All results below come from a machine-learned surrogate that estimates what the named method would give; none is a calculation or measurement. Some random noise has been added.

Next is an interstitial Au atom at the plane of contact between amorphous Tm0.9Zn0.1O1.45 and Ge(001) (remark: an idealized interface; a learned potential made the glass), where surrogate r2SCAN puts the dopant segregation energy (best interface site relative to the semiconductor interior, negative if the interface is preferred) at about -3.2 eV.
When the B interstitial at the WB (relaxed from COD 9008954)/Si(110) interface (remark: an idealized interface) is treated with surrogate r2SCAN, the interfacial segregation energy (energy at the preferred interface site, taking the semiconductor interior as zero) is -3.37 eV.
The surrogate r2SCAN number for the interfacial dopant segregation energy of an interface between TiRh3 and Si(001) containing Cr at an interstitial site (remark: an idealized interface) is -1.5 eV.
Question: For Sn substituting for Si at the interface between Ni2Ge and Si(110) (remark: an idealized interface), what is the segregation energy per atom (most stable interface position minus a position inside the semiconductor) in surrogate r2SCAN? Answer: -0.9 eV.
